About these data: all values are estimated by a machine-learned model of the named method and are neither calculated nor measured. Some random noise has been added.

The predicted relaxed work of separation (impurity left on the energetically preferred surface) for the Sb(0001)/GaN(11-20) boundary decorated with 1.8 H atoms per square nanometre (remark: not checked against measurements), using ML-predicted DFT-r2SCAN, is about 0.6 J/m^2.
The ML-predicted DFT-r2SCAN result for the work of adhesion (energy per area to part the interface into relaxed surfaces, leaving the impurity where the energy is lower) of Pd(001) on MoO2(100) with a sheet density of 1.3e15 P atoms per cm² trapped beneath the film (remark: not checked against measurements) is about 0.6 J/m^2.
Turning to an overlayer of Ca(001) on WC-terminated W2C(110) with 1.7 atoms/nm² of B at the buried interface (remark: this method has passed no lab check, and failed one on pairs that react), the ML-predicted r2SCAN+rVV10 impurity-modified work of separation amounts to 2.58 J/m^2.
ML-predicted DFT-r2SCAN work of separation (relaxed, with the impurity staying on whichever surface gives the lower energy) for Al(111) bonded to tetragonal zirconia-structured HfO2(101) with 8.9e14 atoms/cm² of Cr in between (remark: not checked against measurements): 2.2 J/m^2.
ML-predicted r2SCAN+rVV10 relaxed separation energy per unit area for the TiN(001)/C49-structured TiSi2(111) stack with O at 0.43 monolayer coverage between the layers (remark: this method has passed no lab check, and failed one on pairs that react): 0.35 J/m^2.
For the work of separation (relaxed separated slabs minus the joined interface, per unit area, with the impurity on its preferred side) for a layer of Ag(111) on a substrate of N-terminated Ta2N(11-21) with 2.9 atoms/nm² of Ti sandwiched between them (remark: not checked against measurements), the ML-predicted DFT-r2SCAN value is 1.5 J/m^2.
